A fitted model's guesses for real and hypothetical materials

When monolayer MoSe2 on TaC(100) is calculated with ML-r²SCAN+rVV10, the ideal work of separation (unrelaxed) is 0.72 J m-2. When the NbC (100)–1L-ZrSe3 interface is calculated with ML-r²SCAN+rVV10, the ideal work of separation (unrelaxed) is 1.17 J m-2. We ran ML-r²SCAN+rVV10 on the Pt3Sn (111)–1L-PdS2 interface and found that its ideal work of separation (unrelaxed) is 1.09 J m-2. When the Ta (100)–1L-MoTe2 interface is calculated with ML-r²SCAN+rVV10, the ideal work of separation (unrelaxed) is 1.91 J m-2.